The following values are all machine-learning estimates of the named functional's results, rather than calculations or measurements. Some random noise has been added.

Note on B-terminated aluminium diboride-type NbB2(0001) coated with Cu(111), with 5.3e14 atoms/cm² of C at the boundary (remark: not checked against measurements): interfacial work of separation with surrogate r2SCAN is 2.07 J/m^2.
Checked the surrogate r2SCAN segregation energy (final minus initial energy as the dopant leaves the semiconductor interior for the best interface site) for interstitial Cl at the plane of contact between a-Zr0.8Sc0.2O1.9 and Ge(001) (remark: an idealized interface; a learned potential made the glass) and got about -3.3 eV.
For an oxygen interstitial paired with a palladium-for-germanium substitution in zinc-blende Si0.5Ge0.5 (F-43m, #216, ordered alloy), the Eb (neutral defects, positive = bound) expected from surrogate HSE06 is about 0.5 eV.
Our surrogate HSE06 estimate of the binding energy of the complex for neutral defects (energy cost of separating the pair) for Bi on Ge's site next to Pd on Ge's site in zinc-blende SiGe (F-43m, an ordered alloy) is 1.6 eV.
Our surrogate r2SCAN estimate of the interfacial segregation energy (energy at the preferred interface site, taking the semiconductor interior as zero) for a substitutional As atom at the plane of contact between Rh2Si and Si(110) (remark: an idealized interface) is -1.57 eV.
According to surrogate r2SCAN, the segregation energy per atom (most stable interface position minus a position inside the semiconductor) for an interstitial Sc atom where Y5Ge3 meets Si(111) (remark: an idealized interface) equals about -1.5 eV.
Checked the surrogate r2SCAN relaxed work of separation (cost per unit area of detaching the film, with the impurity on the more favourable face) for Mo-terminated CuAl2-type Mo2B(001) covered first with Ti at 2.5 atoms per nm² and then with TiN(001) (remark: not checked against measurements) and got 2.0 J/m^2.
Property: work of separation after relaxation; system: the Ni(001)/SiC(110) (zinc blende type) boundary decorated with 13.1 atoms of B per square nanometre (remark: this method failed its lab check); surrogate r2SCAN+rVV10 value: about 3.2 J/m^2.
